Estimates, from a fitted model

Columns: ML-estimated total thermal conductivity [W/(m K)]; ML-estimated volume per atom [Å³ per atom]; ML-estimated formation enthalpy [eV/atom]; ML-estimated Debye temperature [kelvin]
cesium ytterbium oxide CsYbO2: 2.5, 18.1, -2.9, 273
lithium yttrium lutetium fluoride LiY0.15Lu0.85F4: 3.9, 11.6, -4.0, 365
platinum selenide Pt0.97Se2: 5.4, 20, -0.37, 207
Na4Nd3Fe5I2O13: 3.0, 14.7, -2.3, 362
Y2Te5: 24, 30, -1.1, 198
B2PbO4: 3.0, 11.6, -2.3, 367
strontium magnesium phosphide SrMg2P2 (P-3m1, no. 164): 6.8, 23, -1.1, 423
CrGeS3: 3.6, 19.5, -0.69, 293